Q: What does ML-r²SCAN+rVV10 give for monolayer WSSe (Se side down) supported on Ag(111)?
A: The unrelaxed separation energy per unit area is 0.6 J m⁻².

Q: What does ML-r²SCAN+rVV10 give for monolayer Bi2Se3 supported on WSi2(110)?
A: The unrelaxed separation energy per unit area is 1.5 J m⁻².

Task: estimate the ML-r²SCAN+rVV10 result for monolayer arsenene supported on VTe2.
Answer: unrelaxed separation energy per unit area 0.3 J m⁻²

Q: What does ML-r²SCAN+rVV10 give for monolayer BiOCl supported on TiTe2?
A: The unrelaxed separation energy per unit area is 0.2 J m⁻².